Estimated by a model fitted to DFT

With ML-r²SCAN+rVV10, we obtain for dicobalt silicide (001)/tin disulfide (0001) (remark: this method failed a lab check: work of separation) a separation work of 1.59 J/m2.